Sr<sub>5</sub>Ge<sub>2</sub>N<sub>6</sub> [No. 15] by ML-r2SCAN meta-GGA -> elastic tensor component C<sub>13</sub> 53 GPa
Ir<sub>4</sub>LaSi<sub>3</sub> [No. 123] by ML-r2SCAN meta-GGA -> elastic tensor component C<sub>13</sub> 112 GPa
Rh<sub>3</sub>U<sub>2</sub>Si<sub>5</sub> [No. 72] by ML-r2SCAN meta-GGA -> elastic tensor component C<sub>13</sub> 108 GPa
Cu<sub>2</sub>Dy<sub>5</sub>Nd<sub>5</sub>As<sub>6</sub> [No. 47] by ML-r2SCAN+rVV10 -> elastic tensor component C<sub>13</sub> 46 GPa